# Learned estimates of DFT results for known or invented materials (not first-principles results)

With ML-r²SCAN, quasi-harmonic to first order, we obtain for GaMo4TeC2 (space group P-6m2) an αV/3 at room temperature (r2SCAN) of 8.4 10⁻⁶/K. Calculations on Au6Al2Ge (space group C2/m) with ML-r²SCAN yield an average linear thermal expansivity at room temperature of 17.4 10⁻⁶/K. With ML-r²SCAN, quasi-harmonic to first order, we obtain for AgMg2F5 (space group P1) an αV/3 at room temperature (r2SCAN) of 17.6 10⁻⁶/K. With ML-r²SCAN, we obtain for Sn12Rh4Y (space group Im-3) an average linear thermal expansivity at room temperature of 11.8 10⁻⁶/K. With ML-r²SCAN, quasi-harmonic to first order, we obtain for Ag7In6 (space group R-3m) an αV/3 at room temperature (r2SCAN) of 22.6 10⁻⁶/K. Calculations on Sn3PdO4 (space group Pm-3m) with ML-r²SCAN, quasi-harmonic to first order yield an αV/3 at room temperature (r2SCAN) of 11.4 10⁻⁶/K. With ML-r²SCAN, we obtain for V20Si3Ge2C20 (space group C2/c) an average linear thermal expansivity at room temperature of 7.0 10⁻⁶/K. Calculations on FeS3 (space group Pm-3m) with ML-r²SCAN yield an average linear thermal expansivity at room temperature of 13.1 10⁻⁶/K. Calculations on TiBeN2 (space group Pna2_1) with ML-r²SCAN, quasi-harmonic to first order yield an αV/3 at room temperature (r2SCAN) of 4.5 10⁻⁶/K. With ML-r²SCAN, quasi-harmonic to first order, we obtain for Al6Au6MgTb4 (space group Im-3m) an αV/3 at room temperature (r2SCAN) of 12.2 10⁻⁶/K. With ML-r²SCAN, we obtain for In3Si (space group Cmcm) an average linear thermal expansivity at room temperature of 20.9 10⁻⁶/K. With ML-r²SCAN, we obtain for Ti8Li3NaCN3 (space group R3m) an average linear thermal expansivity at room temperature of 11.7 10⁻⁶/K. Calculations on ordered Zr0.25Ti0.75N (space group Cmmm) with ML-r²SCAN, quasi-harmonic to first order yield an αV/3 at room temperature (r2SCAN) of 7.5 10⁻⁶/K. Calculations on GeSiB5 (space group C2) with ML-r²SCAN, quasi-harmonic to first order yield an αV/3 at room temperature (r2SCAN) of 3.5 10⁻⁶/K. Calculations on Na2UO4 (space group Pccn) with ML-r²SCAN, quasi-harmonic to first order yield an αV/3 at room temperature (r2SCAN) of 17.4 10⁻⁶/K. Calculations on Co3Fe2 (space group C2/m) with ML-r²SCAN, quasi-harmonic to first order yield an αV/3 at room temperature (r2SCAN) of 9.7 10⁻⁶/K.